| compound | symmetry | theory | estimated VBM–CBM gap [eV] |
|---|---|---|---|
| Ba₂LaCu₂TaO₈ | P4/mmm, #123 | ML-r2SCAN+U | 1.06 |
| Te₂AsPBr₂ | P2/m, #10 | ML-r2SCAN+D4 | 0.80 |